Within ML-r2SCAN+rVV10, a (10-1)-oriented Al2InFeSb4 surface in P21 (from the bulk band edges) is found to have an ionization potential of 4.79 eV.

Within ML-HSE06 with spin–orbit coupling, the interface of Si0.78125Ge0.1875Sn0.03125 with SiSn (12.5% Sn) grown on GaP0.5Sb0.5(001) (remark: this method failed a lab check) is found to have a hole barrier from the first layer into the second of 0.00 eV.

a film of crystalline Ta3MoN4 on a-Al2O3 was studied in ML-DFT (r2SCAN) (remark: a learned potential made the glass; this method failed a lab check), where its effective work function equals 5.09 eV.

Within ML-r2SCAN+rVV10, amorphous 90.1ZnO-9.9Sc2O3 (mol%) (remark: a learned potential made the glass) is found to have a formation energy of -1.99 eV/atom.

Within ML-DFT (r2SCAN), Zr4CoZn3 in P4/mmm is found to have a bulk modulus of 117 GPa.

AcPtI in P-3m1 was studied in ML-DFT (r2SCAN), where its shear modulus equals 7.9 GPa.

Mn and Sc on each other's sites in MnSc2O4 in Fd-3m (charge: 0) was studied in ML-r2SCAN+U, where its energy to exchange two nearby atoms equals 1.21 eV.

Cs3NaPb4 in Cmcm was studied in ML-rev-vdW-DF2, where its formation energy equals -0.30 eV/atom.

Ba2CaTiCdTe6 in Ama2 was studied in ML-r2SCAN+rVV10, where its electron effective mass equals 1.74 m_e.

Within ML-r2SCAN+rVV10, amorphous Ni73Te27 oxide (remark: a learned potential made the glass) is found to have a density of 5.55 g/cm³.

Cs2TiO3 in Cmce was studied in ML-DFT (r2SCAN), where its electron effective mass equals 2.38 m_e.

Within ML-r2SCAN with HSE06 band edges, the point defect Cl_O in CaPdP2O7 in Imma (at the defect's most favorable μ limit) (remark: further charges may be stable) is found to have a formation energy with Fermi level in mid gap of 3.06 eV.

Within ML-r2SCAN+rVV10, 1L-SnSe2 on an Al(110) electrode is found to have a unrelaxed work of separation of 5.99 J/m².

YInTe3 in R-3 was studied in ML-DFT (r2SCAN), where its electronic permittivity equals 10.4.

Within ML-DFT (r2SCAN), a neutral Y vacancy in K2Y2Zn2CO8 in Cmcm (Y-rich) is found to have a formation energy of 13.12 eV.

Sc4Ga2O9 in P-3c1 was studied in ML-DD-r2SCANH with spin-orbit coupling, where its estimated band gap equals 7.04 eV.

Within ML-r2SCAN+rVV10, a (0001)-oriented Na4Ba2CsN2 surface in P-3m1 is found to have a surface energy of 0.13 J/m2.

A neutral Ti vacancy in Bi2Ti2O7 in Cmc21 (Ti-rich) was studied in ML-DFT (r2SCAN), where its formation energy equals 12.64 eV.

Within ML-DFT (r2SCAN), Cs4RaSrGe2S7 in C2 is found to have a formation energy of -1.45 eV/atom.

Sc5V15Tc8Ge4C18 in P-1 was studied in ML-DFT (r2SCAN), where its resistivity at 300 K equals 127 μΩ cm.

Within ML-r2SCAN+rVV10 with HSE06 band edges, the point defect O_i in SrPdSe in Cmcm (at the defect's most favorable μ limit) (remark: further charges may be stable) is found to have a formation energy with Fermi level in mid gap of 1.52 eV.

Within ML-HSE06 with spin–orbit coupling, the interface of GaAs with In0.5Al0.5As0.125P0.875 grown on GaAs(001) (remark: this method failed a lab check) is found to have an electron barrier from the first layer into the second of 0.18 eV.

AlIrWO6 in R3c was studied in ML-DFT (r2SCAN), where its estimated band gap equals 1.13 eV.

Within ML-r2SCAN+rVV10, bilayer NbCoSe4 (remark: this method failed a lab check) is found to have a work of separation of 0.357 J/m².